Surrogate-model predictions for known or invented materials (not calculations):

Formula & Symmetry & Theory & Result \\
\hline
LiMg$_6$(P$_3$O$_{10}$)(P$_2$O$_7$)$_2$ & #11 & ML-r²SCAN shifted to the HSE06 gap & estimated absorption onset energy minus bandgap 0.919 eV \\
CuB4S7 & Cmcm & ML-r²SCAN & maximum integrated spin magnetization within an atomic sphere 0.37 Bohr magnetons \\